ML estimates for possibly hypothetical materials.

We ran ML-DFT-r2SCAN on amorphous Nb51La38Ti11 oxide (remark: a learned potential made the glass) and found that its static dielectric constant is 23.2.